Neural-network predictions for known or invented materials (not first-principles results)

| Formula | Symmetry | System | Functional | Surface energy [J/m2] |
|---|---|---|---|---|
| Sc4HfN4 | I4/m | (310) surface | ML-DFT (LDA) | 1.66 |
| (010) orthorhombic ScPdAl₃ surface | Pnma, No. 62 | - | ML-DFT (PBEsol) | 1.58 |
| (202̄5) rhombohedral ScW₂ surface | R3̄m, No. 166 | - | ML-r2SCAN+rVV10 | 2.89 |
| NaNiVO4 | P4322 | (103) surface | ML-DFT (r2SCAN) | 0.96 |
| AlSb2Sr | C2/m | (20-1) surface | ML-r2SCAN+rVV10 | 0.51 |
| Ba2Pd3NiTl2In2 | Pm | (010) surface | ML-DFT (r2SCAN) | 0.74 |
| (013) orthorhombic SrCu₅Ga₂ surface | Immm, No. 71 | - | ML-DFT (r2SCAN) | 1.05 |
| Cu3CdAs4 | I-42m | (110) surface | ML-RPBE | 0.25 |